Estimates, from a fitted model

For each compound: ML-estimated energy gap [electron volts]; ML-estimated enthalpy of formation [eV/atom]
Lu0.94Pr0.06PO4 | 8.5 -3.4
GdNi$_{0.98}$Si$_{0.02}$Sb | 0.27 -0.9
CaFe2S1.93O0.6Se0.46 | 1.0 -1.3
SrTeMo2O9 | 3.1 -2.1
NiCu$_2$SnTe$_4$ | 0.57 -0.20
TbSbTe$_2$O | 0.56 -1.5
YLiTe$_2$ (R$\bar{3}$m) | 2.0 -1.5
In$_4$Ge$_{0.95}$Si$_{0.05}$As$_2$Te | 0.47 -0.24